# Approximate values from a learned model

- C2/m NbAs2(10-1)/C2/c SrAl4O7(100) interface: ML-r²SCAN+rVV10 with HSE06 band edges (remark: this method failed a lab check) electron barrier height 2.8 eV
- Pm-3m Sc3InN(111)/F-43m BeSe(110) interface, lattice match 2: ML-r²SCAN+rVV10 with HSE06 band edges (remark: this method failed a lab check) electron barrier height 1.0 eV
- P63/mmc Nb2AlC(0001)/Fm-3m CaO(100) interface, lattice match 2: ML-r²SCAN+rVV10 with HSE06 band edges (remark: this method failed a lab check) electron barrier height 1.4 eV
- R-3m Y2C(10-14)/C2/c GdNbO4(22-1) interface, lattice match 3: ML-r²SCAN+rVV10 with HSE06 band edges (remark: this method failed a lab check; 4f levels left out) electron barrier height 0.7 eV
- Cmcm Pd3S(110)/P4mm PbTiO3(100) interface: ML-r²SCAN+rVV10 with HSE06 band edges (remark: this method failed a lab check) electron barrier height 1.0 eV
- Imm2 Cu2GeTe3(010)/Fm-3m LiBr(100) interface: ML-r²SCAN+rVV10 with HSE06 band edges (remark: this method failed a lab check) electron barrier height 3.7 eV
- R-3m LiPb(10-11) on P2/c GdTaO4(11-1): ML-r²SCAN+rVV10 with HSE06 band edges (remark: this method failed a lab check; 4f levels left out) electron barrier height 0.7 eV
- I4/mmm Pt2Si(101)/Cm AlGa3N4(010) [wurtzite (11-20)] interface: ML-r²SCAN+rVV10 with HSE06 band edges (remark: this method failed a lab check) electron barrier height 1.8 eV
- Fm-3m Ag(111)/I-42d CuBS2(110) interface: ML-r²SCAN+rVV10 with HSE06 band edges (remark: this method failed a lab check) electron barrier height 1.2 eV
- I41md NbP(001)/R-3m LaCuO2(01-12) interface, lattice match 2: ML-r²SCAN+rVV10 with HSE06 band edges (remark: this method failed a lab check) electron barrier height 1.2 eV
- I4/mmm VNi3(001)/Imma Zn2SnO4(001) [spinel (100)] interface: ML-r²SCAN+rVV10 with HSE06 band edges (remark: this method failed a lab check) electron barrier height -0.1 eV
- Fm-3m Rh(100)/I-42d AgInSe2(110) interface, lattice match 2: ML-r²SCAN+rVV10 with HSE06 band edges (remark: this method failed a lab check) electron barrier height -0.3 eV